Estimates, from a fitted model

ML-estimated thermal conductivity [W/(cm K)]
BaCaO2, 0.0301
Ni0.0776Pt0.8924S2, 0.400
La3TiZn2B3O13, 0.0201
Sc2NiSeO7, 0.0368
NbIGa, 0.0352
tetragonal SrGeP2 (I-42d), 0.055
SnMgTe2, 0.0105
S2Co3Pb2 (R-3m), 0.0150
Ni0.25N0.75Sb2, 0.0278
PbSe0.25S0.75, 0.0152
YbNiBi, 0.070
In1.54Sb0.46O3, 0.0288
CsY(WO4)2, 0.0252
TmPdSb, 0.0304
InEuO3, 0.067
YLuAg2F8, 0.0121